Q: What does ML-r2SCAN give for YMo15Ni16 [P4/mbm]?
A: The energy change from FM to the most stable non-FM ordering is -2 meV per magnetic atom.